Estimates, from a fitted model

Each compound, then its ML-estimated fundamental band gap [electron volts]
Zn0.9Ga0.1P0.05S0.95: 3.17
RuNbO4: 0.92
Se0.1Te0.9: 0.47
CuCl1.85F0.15: 2.31
sodium tetrabromogallate (NaGaBr4): 4.62
Ba2P0.1As1.9O7: 4.88
Zn0.8Mg0.2WO4: 3.81
Pbam Al4La2O9: 5.71
Ag3As0.2Sb0.8S3: 1.95
SrTiP2S8: 1.81
CuKSe4Cl2: 1.62
MoCrErO6: 1.83
Fe2HgS3: 0.81
BaZnTeO: 2.64
Pnma CaZrO0.6S2.4: 2.43
Ti4Ni3SrO12: 2.23
Ho2.95Er0.05NbO7: 3.88
Hg6ZnS2I6Br4: 2.45
Ge0.48TeMg0.52: 0.94
La5As2WI3O14: 2.97
Mg2Te0.8S0.2Se: 3.34
Zn8B5N10I: 3.33
Zn4.85GaZr0.15O7: 3.22
SrB2Te4: 1.52
Sr3GeSb2O8: 3.41
Sc1.85Y0.15S3: 2.06
Co0.3Ga0.7Te1.88: 0.67
BaCd2As0.4P1.6: 1.09
Cu0.88Ga0.8068Ce0.0081Ge0.17S2: 2.16
TiCuO3: 2.52
EuSn2Ge4Ir4: 0.31
I-42m Li2EuSiS4: 2.69